Learned estimates of DFT results

When the In0.875Ga0.125As0.875P0.125/In0.8125Al0.1875As heterojunction, strained to ZnTe (001) is calculated with ML-HSE06 + SOC (remark: this method failed a lab check), the conduction-band edge of In0.8125Al0.1875As above that of In0.875Ga0.125As0.875P0.125 is 0.20 eV.

When the InAs/Zn0.4375Cd0.3125Mg0.25Se0.5625Te0.4375 heterojunction, strained to InSb (001) is calculated with ML-HSE06 + SOC (remark: this method failed a lab check), the conduction-band edge of Zn0.4375Cd0.3125Mg0.25Se0.5625Te0.4375 above that of InAs is 1.02 eV.

We ran ML-HSE06 + SOC on the ZnS0.1875Te0.8125/MgSe heterojunction, strained to InP (001) (remark: this method failed a lab check) and found that its conduction-band edge of MgSe above that of ZnS0.1875Te0.8125 is -0.08 eV.

When the AlAs0.25Sb0.75/Al0.6875Ga0.3125Sb heterojunction, strained to InAs0.9375Sb0.0625 (110) is calculated with ML-HSE06 + SOC (remark: this method failed a lab check), the conduction-band edge of Al0.6875Ga0.3125Sb above that of AlAs0.25Sb0.75 is 0.06 eV.

We ran ML-HSE06 + SOC on the In0.4375Ga0.5625As0.875P0.125/GaAs0.375Sb0.625 heterojunction, strained to AlAs0.75Sb0.25 (001) (remark: this method failed a lab check) and found that its conduction-band edge of GaAs0.375Sb0.625 above that of In0.4375Ga0.5625As0.875P0.125 is 0.48 eV.

We ran ML-HSE06 + SOC on Al0.125Ga0.875N/In0.25Al0.3125Ga0.4375N on GaN(0001) (remark: this method failed a lab check) and found that its conduction-band edge of In0.25Al0.3125Ga0.4375N above that of Al0.125Ga0.875N is -0.46 eV.

We ran ML-HSE06 + SOC on the AlAs0.375P0.625/In0.5625Al0.4375As heterojunction, strained to InAs (110) (remark: this method failed a lab check) and found that its conduction-band edge of In0.5625Al0.4375As above that of AlAs0.375P0.625 is -0.06 eV.

We ran ML-HSE06 + SOC on In0.5Ga0.5As0.25P0.75/In0.0625Al0.5625Ga0.375As0.3125P0.6875 on GaAs(001) (remark: this method failed a lab check) and found that its conduction-band edge of In0.0625Al0.5625Ga0.375As0.3125P0.6875 above that of In0.5Ga0.5As0.25P0.75 is 0.02 eV.

When the GaAs/In0.5Al0.0625Ga0.4375P heterojunction, strained to GaAs (001) is calculated with ML-HSE06 + SOC (remark: this method failed a lab check), the conduction-band edge of In0.5Al0.0625Ga0.4375P above that of GaAs is 0.22 eV.

When the In0.0625Ga0.9375As/GaAs0.5P0.5 heterojunction, strained to GaAs (001) is calculated with ML-HSE06 + SOC (remark: this method failed a lab check), the conduction-band edge of GaAs0.5P0.5 above that of In0.0625Ga0.9375As is 0.36 eV.

When InP/GaAs0.3125Sb0.6875 on AlAs(001) is calculated with ML-HSE06 + SOC (remark: this method failed a lab check), the conduction-band edge of GaAs0.3125Sb0.6875 above that of InP is 0.34 eV.

When the Al0.5625Ga0.4375As0.3125Sb0.6875/In0.8125Al0.1875As heterojunction, strained to InAs (001) is calculated with ML-HSE06 + SOC (remark: this method failed a lab check), the conduction-band edge of In0.8125Al0.1875As above that of Al0.5625Ga0.4375As0.3125Sb0.6875 is -0.92 eV.